Estimates, from a fitted model

Columns: ML-estimated second-order elastic constant C11 [GPa]; ML-estimated highest phonon frequency [cm⁻¹]; ML-estimated α_L [10⁻⁶ K⁻¹]
FeGa1.27Al1.73, 213 406 12.7
CCdS3, 64 1100 15.6
KCl0.8Br0.2, 39.1 158 38.5
Ta0.77W0.23, 314 182 6.4
TiN0.912P0.048, 589 610 9.6
Cd2Si3Ir9Au2, 340 403 8.6
KCsBr2, 33.4 109 41.1
KLiSeO4, 50 939 31.8
Ba1.29La0.001F1.71, 64 255 25.0
TmPd3C2, 221 873 10.3
CaCl, 67 211 31.1
Zn0.74B0.0054Fe0.1746Mg0.08Al2O4, 291 820 6.5
Cs3CdAgH6, 28.1 1427 28.0
Nb0.1Mo0.9, 456 281 5.7
GdZr3FeMoO12, 263 834 6.6
Bi0.95Au0.05Br3, 21.7 196 28.8